Surrogate-model predictions for possibly hypothetical materials (not simulated directly)

| Crystal | Symmetry | Functional | Frequency of the most intense IR-active phonon [cm-1] |
|---|---|---|---|
| Ag6SO6 | R-3 | ML-r2SCAN | 733 |
| copper pyroarsenate | C2/c | ML-r²SCAN and HSE06 | 783 |
| Sn₅Pt₅Ta₄ | I4̄ | ML-r2SCAN | 184 |
| tritin tetroxide | Pbcn | ML-r2SCAN | 412 |
| Pa₃LaO₉ | Pnma | ML-r2SCAN | 312 |
| InPSe₂S₂ | P1 | ML-r2SCAN | 502 |
| FeAg₂SiTe₄ | Pc | ML-r²SCAN and HSE06 | 327 |
| AlScBa₂S₅ | Cmc2₁ | ML-r²SCAN+rVV10 and r²SCAN | 286 |
| TiNiLa₂O₆ | P2₁/c | ML-r²SCAN+U and HSE06 | 303 |
| sodium hexafluorotitanate | P6₃mc | ML-r2SCAN | 568 |
| WNbZrN₅ | Pbca | ML-r2SCAN | 553 |
| ZrYF₇ | P2₁/c | ML-r2SCAN | 492 |
| MgRe4O10 | P1 | ML-r2SCAN | 584 |
| LaSi3N5 | R3m | ML-r2SCAN | 839 |
| Li₈P₂Te | I4₁md | ML-r2SCAN | 324 |
| Al₅P₃Se₃ | Pmm2 | ML-r2SCAN | 403 |
| In₄S₃ | P4₂/m | ML-r2SCAN | 174 |
| ordered Hf₀.₅Zr₀.₅Br₄ | P4₂/m | ML-r2SCAN | 208 |
| In₂SiF₆ | Fmmm | ML-r²SCAN+rVV10 and r²SCAN | 692 |
| Be₃K₂Se₄ | C2/m | ML-r²SCAN+rVV10 and r²SCAN | 460 |
| CaYMnHfO6 | P1 | ML-r²SCAN+U and HSE06 | 388 |
| InSiCN | P3m1 | ML-r2SCAN | 726 |
| Hf2N2S | P63/mmc | ML-r2SCAN | 495 |
| CaSO4 | Pm | ML-r2SCAN | 1086 |